| crystal | symmetry | case | functional | remark | result |
|---|---|---|---|---|---|
| amorphous Zr0.61B0.34Al0.05O1.313N0.328 | - | - | ML-r2SCAN with HSE06's shift | a learned potential made the glass; this method failed a lab check | predicted Tauc bandgap Eg 3.97 eV |
| chromium (110)/lanthanum scandate (010) (orthorhombic perovskite type) | - | - | ML-r2SCAN+rVV10 with HSE06 band edges | - | electron barrier height 2.22 eV |
| In3Mn3O12SbTi | P1 | - | ML-r2SCAN+U | - | E_form -2.13 eV atom⁻¹ |
| HgBe2Te3 (mercury beryllium telluride) | Cmc21 | In replacing Hg | ML-HSE06 | further charges may be stable | (+1/0) thermodynamic transition level above the valence band edge 1.62 eV |